Estimated by a model fitted to DFT

## monoclinic HfO2, O on Hf's site next to a vacancy of Hf
estimated HSE06 results
Fermi-level-dependent binding energy at the conduction band's bottom: -1.54 eV

## silicon, one Cr atom in an interstitial position directly beside the H interstitial
ML-estimated HSE06 results
complex binding energy with E_F at mid-gap: 1.16 eV